# Properties predicted by machine learning for materials that may not exist (not simulated directly)

We ran ML-r2SCAN on NiMo deposited on a-HfSiO4 (remark: a learned potential made the glass) and found that its W_sep (unrelaxed) is 1.30 J/m2.
We ran ML-r2SCAN on melt-quenched amorphous Cu86W9B5 (remark: a learned potential made the glass) and found that its ρ is 9.91 g/cc.